Estimates for ideal, clean interfaces

Q: What does ML-r2SCAN+rVV10 give for cubic GeTe(110) deposited on monoclinic Pb2O3(10-1)?
A: The ideal work of separation is 1.26 J/m2.